Task: estimate the ML-r2SCAN+U result for Ba3Ra9Mo4O24 (I4/mcm).
Answer: bulk modulus 79 GPa

Task: estimate the ML-DFT (r2SCAN) result for ScAu8 (P-1).
Answer: bulk modulus 143 GPa

Task: estimate the ML-r2SCAN+rVV10 with HSE06 band edges result for the Pd (100)–1L BiOCl interface (remark: this method failed a lab check).
Answer: electron barrier 0.0 eV

Task: estimate the ML-DFT (r2SCAN) result for the Zr3Ru5B2(211) surface (P4/mbm).
Answer: surface energy 2.7 J/m2

Task: estimate the ML-r2SCAN+rVV10 result for P21/c MoO2(10-1) on P-3m1 Ti2O(0001), fit 2 (remark: this method failed a lab check).
Answer: work of separation 4.7 J/m²

Q: What does ML-r2SCAN with hybrid band edges give for amorphous Hf0.9Er0.1O1.67N0.19 on GaP (remark: a learned potential made the glass; this method failed a lab check; 4f levels left out)?
A: The electron barrier is 1.3 eV.

Task: estimate the ML-DFT (r2SCAN) result for the double perovskite Sr2CaTeO6(11-1) surface.
Answer: surface energy 1.3 J/m2

Task: estimate the ML-HSE06 on a learned potential's paths result for migration of the magnesium vacancy in MgScInS4 (P-4m2) (ion charge: 2, path: the easiest).
Answer: migration barrier 0.9 eV

Task: estimate the ML-DFT (r2SCAN) result for Y7Al2GaIr (Cmce).
Answer: energy of formation -0.5 eV/atom

Q: What does ML-hybrid DFT (HSE06) give for BeB2N2 (P3m1)?
A: The predicted band gap is 2.5 eV.

Q: What does ML-DFT (r2SCAN) give for V3Mg on amorphous ZrO2 (remark: a learned potential made the glass)?
A: The unrelaxed work of separation is 2.6 J/m².

Task: estimate the ML-r2SCAN+rVV10 with HSE06 band edges result for the I4_1/a BaWO4 (001)/P2_12_12_1 As2O5 (100) heterointerface.
Answer: valence offset (film less substrate) 0.6 eV

Task: estimate the ML-r2SCAN+rVV10 result for thorium(IV) oxide (P2/c).
Answer: energy of formation -3.9 eV/atom

Task: estimate the ML-DFT (r2SCAN) result for the AuZn/Si (100) interface, with interfacial Pt.
Answer: interface energy 0.4 J/m²

Q: What does ML-HSE06 with spin–orbit coupling give for Al0.5625Ga0.4375As/In0.4375Al0.5Ga0.0625As0.6875P0.3125 on GaAs(110) (remark: this method failed a lab check)?
A: The electron barrier from the first layer into the second is -0.2 eV.

Task: estimate the ML-DFT (r2SCAN) result for Ni2GaO4 (Imma).
Answer: plasma frequency 1.6 eV

Q: What does ML-HSE06 with spin–orbit coupling give for the junction between MgSe and ZnSeTe (Te fraction 0.875) on InAs(001) (remark: this method failed a lab check)?
A: The electron barrier from the first layer into the second is 0.1 eV.

Q: What does ML-HSE06 with spin–orbit coupling give for AlAs0.5625P0.4375/In0.4375Al0.5625As0.1875P0.8125 on Ge(001) (remark: this method failed a lab check)?
A: The electron barrier from the first layer into the second is 0.2 eV.

Task: estimate the ML-r2SCAN with HSE06's shift result for melt-quenched amorphous Si32.3La4Hf3.6O24.6N35.5 (remark: a learned potential made the glass; this method failed a lab check).
Answer: predicted Tauc gap 4.3 eV

Q: What does ML-r2SCAN+U give for a (102)-oriented surface of CuInO(AsO4) (Pnnm)?
A: The surface energy is 0.9 J/m2.

Q: What does ML-r2SCAN+rVV10 with HSE06 band edges give for O on S's site in SnS2 (P21/c) (remark: further charges may be stable)?
A: The transition level above valence band (0/-1) is 2.9 eV.

Task: estimate the ML-r2SCAN+rVV10 result for Sn4GeBiAs3S5 (P2_1).
Answer: hole mass 0.5 m_e

Task: estimate the ML-DFT (r2SCAN) result for Zr5Ge3 on GaSb(001).
Answer: interface energy 0.4 J/m²

Task: estimate the ML-r2SCAN+rVV10, without spin-orbit coupling, averaged at 300 K, over all directions result for AlScTe3 (Ccc2).
Answer: mean hole mass 0.5 mₑ